Estimates for ideal, clean interfaces

ScGe (111) on Ta₂GaC (0001) | ML-r2SCAN+rVV10 | work of separation: 3.71 J/m²
BaAg₅ (0001) on AuBr (001) | ML-r2SCAN+rVV10 (remark: this method failed a lab check: work of separation) | work of separation: 1.35 J/m²